Estimates for ideal, clean interfaces

{"formula": "LaAlO3(110) [Pm-3m]/NaLuS2(10-14) [R-3m]", "xc": "ML-predicted r²SCAN+rVV10", "work of separation [J m⁻²]": 1.12}
{"formula": "Pm-3m YZn(110) on Fd-3m TiW(111) [bcc (111)]", "xc": "ML-predicted r²SCAN+rVV10", "work of separation [J m⁻²]": 3.13}
{"formula": "P21/c Co2Al9(001) on P63/mmc Hf(10-11)", "xc": "ML-predicted r²SCAN+rVV10", "work of separation [J m⁻²]": 3.82}
{"formula": "PtSb(10-10) [P6_3/mmc]/CuInSe2(101) [I-42d]", "xc": "ML-predicted r²SCAN+rVV10", "remark": "this method failed a lab check: work of separation", "work of separation [J m⁻²]": 0.66}
{"formula": "MoSi2(101) [I4/mmm]/Sr(0001) [P6_3/mmc]", "xc": "ML-predicted r²SCAN+rVV10", "work of separation [J m⁻²]": 2.14}
{"formula": "TiRu(100) [Pm-3m]/Co(0001) [P6_3/mmc]", "xc": "ML-predicted r²SCAN+rVV10", "work of separation [J m⁻²]": 4.66}
{"formula": "SrRuO3(100) [Pnma]/MgPd(110) [Pm-3m]", "xc": "ML-predicted r²SCAN+rVV10", "work of separation [J m⁻²]": 2.14}
{"formula": "PtSi(011) [Pnma]/YGa2(11-20) [P6/mmm]", "xc": "ML-predicted r²SCAN+rVV10", "work of separation [J m⁻²]": 2.22}
{"formula": "RbF(100) [Fm-3m]/AlAs(100) [F-43m]", "xc": "ML-predicted r²SCAN+rVV10", "work of separation [J m⁻²]": 0.89}
{"formula": "Pnma PdSi(101) on P63/mmc InGaO3(0001)", "xc": "ML-predicted r²SCAN+rVV10", "remark": "this method failed a lab check: work of separation", "work of separation [J m⁻²]": 1.23}
{"formula": "I41md NbAs(001) on Fd-3m Ca2Ta2O7(100)", "xc": "ML-predicted r²SCAN+rVV10", "remark": "this method failed a lab check: work of separation", "work of separation [J m⁻²]": 1.32}
{"formula": "Mg(0001) [P6_3/mmc]/GdGaO3(110) [Pnma]", "xc": "ML-predicted r²SCAN+rVV10", "remark": "this method failed a lab check: work of separation", "work of separation [J m⁻²]": 1.19}
{"formula": "Al(110) [Fm-3m]/CaAgP(10-10) [P-62m]", "xc": "ML-predicted r²SCAN+rVV10", "remark": "this method failed a lab check: work of separation", "work of separation [J m⁻²]": 1.68}
{"formula": "P42/mnm IrO2(101) on Fd-3m ZrW2(111)", "xc": "ML-predicted r²SCAN+rVV10", "work of separation [J m⁻²]": 5.97}
{"formula": "Cmcm ZrGe2(010) on P63/mcm Hf5Al3N(10-10)", "xc": "ML-predicted r²SCAN+rVV10", "work of separation [J m⁻²]": 3.37}
{"formula": "ScAl3(111) [Pm-3m]/VTc(100) [Pm-3m]", "xc": "ML-predicted r²SCAN+rVV10", "work of separation [J m⁻²]": 4.4}
{"formula": "TaN(10-10) [P-6m2]/LaRh(010) [Cmcm]", "xc": "ML-predicted r²SCAN+rVV10", "work of separation [J m⁻²]": 1.96}
{"formula": "Au(111) [Fm-3m]/TiSi(210) [Pnma]", "xc": "ML-predicted r²SCAN+rVV10", "work of separation [J m⁻²]": 2.25}
{"formula": "W2B(101) (CuAl2 structure)–Be(0001) interface", "xc": "ML-predicted r²SCAN+rVV10", "remark": "this method has passed no lab check, and failed one on pairs that react", "work of separation [J m⁻²]": 4.57}
{"formula": "CuCrO2(1-102) [R-3m]/SrO(100) [Fm-3m]", "xc": "ML-predicted r²SCAN+rVV10", "work of separation [J m⁻²]": 0.72}
{"formula": "HfGeO4(112) (scheelite structure)–Cu(111) interface", "xc": "ML-predicted r²SCAN+rVV10", "remark": "this method failed a lab check: a work of adhesion's change between two substrates", "work of separation [J m⁻²]": 1.65}
{"formula": "Ni3C(11-23) [R-3c]/RbNdS2(10-14) [R-3m]", "xc": "ML-predicted r²SCAN+rVV10", "remark": "this method failed a lab check: work of separation", "work of separation [J m⁻²]": 1.34}
{"formula": "Pnma NiGe(101) on Ccce AuSn4(001)", "xc": "ML-predicted r²SCAN+rVV10", "work of separation [J m⁻²]": 1.55}
{"formula": "Fm-3m Pt(110) on P-3m1 Ba5Nb4O15(0001)", "xc": "ML-predicted r²SCAN+rVV10", "remark": "this method failed a lab check: work of separation", "work of separation [J m⁻²]": 0.95}
{"formula": "P-31c Ti6O(0001) on Pnma GeSe(100)", "xc": "ML-predicted r²SCAN+rVV10", "remark": "this method failed a lab check: work of separation", "work of separation [J m⁻²]": 2.98}
{"formula": "P-31m Ta2N(10-10) on R-3m KYS2(10-14)", "xc": "ML-predicted r²SCAN+rVV10", "remark": "this method failed a lab check: work of separation", "work of separation [J m⁻²]": 1.31}
{"formula": "ZrTe2(0001) [P-3m1]/CrB(111) [Cmcm]", "xc": "ML-predicted r²SCAN+rVV10", "work of separation [J m⁻²]": 0.76}
{"formula": "NaF(100) [Fm-3m]/Lu2Si2O7(010) [C2/m]", "xc": "ML-predicted r²SCAN+rVV10", "work of separation [J m⁻²]": 0.98}
{"formula": "TbMg(100) [Pm-3m]/ZnFe2O4(100) [Fd-3m]", "xc": "ML-predicted r²SCAN+rVV10", "remark": "this method failed a lab check: work of separation", "work of separation [J m⁻²]": 4.45}
{"formula": "I4/mmm Y2BiO2(103) on P6/mmm LaGa2(0001)", "xc": "ML-predicted r²SCAN+rVV10", "work of separation [J m⁻²]": 1.63}
{"formula": "Ru7B3(10-10) [P6_3mc]/InSbS3(001) [Pnma]", "xc": "ML-predicted r²SCAN+rVV10", "remark": "this method failed a lab check: work of separation", "work of separation [J m⁻²]": 2.38}
{"formula": "P21/c HfO2(10-1) on P-3m1 CaMg2N2(10-11)", "xc": "ML-predicted r²SCAN+rVV10", "work of separation [J m⁻²]": 1.7}